Machine-learning estimates, not calculations

1. θ-Al<sub>2</sub>O<sub>3</sub>, nearest-neighbor Ta<sub>Al</sub>–Hf<sub>Al</sub> pair: surrogate HSE06 hybrid DFT binding energy (positive if they attract) (Hf_Al(-1) + Ta_Al(0) → Hf_Al–Ta_Al(-1)) 1.34 eV
2. cubic InP in F-43m, #216, nearest-neighbor Na<sub>In</sub>–In<sub>P</sub> pair: ML-HSE06 hybrid DFT binding energy (positive if they attract) (between neutral defects) 2.26 eV
3. 4H-CSi, nearest-neighbor S<sub>C</sub>–As<sub>Si</sub> pair: ML-predicted HSE06 hybrid DFT binding energy (positive if they attract) (As_Si(+1) + S_C(+2) → As_Si–S_C(+3)) -1.49 eV
4. diamond cubic Si in Fd-3m, B on Si's site next to Ga on Si's site: estimated HSE06 hybrid DFT binding energy (positive if they attract) (between neutral defects) 0.2 eV